Learned estimates of DFT results for materials that may not exist.

When amorphous Ge51Si23Ti20La6 oxide is calculated with ML-r2SCAN (remark: a learned potential made the glass), the ε(0) is 7.9.
When non-crystalline As0.08Se0.44S0.48 is calculated with ML-r2SCAN (remark: a learned potential made the glass), the ε(0) is 6.48.
We ran ML-r2SCAN on amorphous Zn60In21Hf19 oxide (remark: a learned potential made the glass) and found that its ε(0) is 15.5.
When non-crystalline In0.67Ge0.27Zn0.06O1.605 is calculated with ML-r2SCAN (remark: a learned potential made the glass), the ε(0) is 14.0.
When amorphous Zr56La25Y19 oxide is calculated with ML-r2SCAN (remark: a learned potential made the glass), the ε(0) is 23.3.
When amorphous Zr35Al29Si26Ti10 oxide is calculated with ML-r2SCAN (remark: a learned potential made the glass), the ε(0) is 12.1.
When non-crystalline AlHfOxNy (Al:Hf = 89:11, O:N = 57:43) is calculated with ML-r2SCAN (remark: a learned potential made the glass), the ε(0) is 10.8.
When non-crystalline Si–C–N (58 at.% Si, 13 at.% C and 29 at.% N, mass density 2.745 g cm⁻³) is calculated with ML-r2SCAN (remark: a learned potential made the glass), the ε(0) is 13.0.